Surrogate-model predictions

## tetragonal YB$_4$(110) grown on cubic Ca(111)
estimated r²SCAN+rVV10 results
W$_{sep}$: 3.31 J/m^2

## monoclinic CuAl(11$\bar{2}$) grown on tetragonal Hf$_2$Si(101)
estimated r²SCAN+rVV10 results
W$_{sep}$: 3.42 J/m^2

## orthorhombic Nb$_2$B$_3$(010) grown on cubic NbRuSb(110)
estimated r²SCAN+rVV10 results
remark: this method failed a lab check: work of separation
W$_{sep}$: 3.57 J/m^2

## orthorhombic Ni$_3$B(001) grown on tetragonal CuAu(110)
estimated r²SCAN+rVV10 results
W$_{sep}$: 3.41 J/m^2

## C2/c Y2GeO5(20-1) on P42/mnm ZnF2(110)
estimated r²SCAN+rVV10 results
W$_{sep}$: 1.21 J/m^2

## Fd-3m ZrW2(111) on P42/mnm TiO2(101)
estimated r²SCAN+rVV10 results
remark: this method failed a lab check: work of separation
W$_{sep}$: 3.33 J/m^2

## cubic Ta$_3$Al$_2$C(110) grown on hexagonal NbAu$_2$(10$\bar{1}$0)
estimated r²SCAN+rVV10 results
W$_{sep}$: 4.73 J/m^2

## R-3m Sr2NI(0001) on I41/amd TbVO4(100)
estimated r²SCAN+rVV10 results
W$_{sep}$: 0.25 J/m^2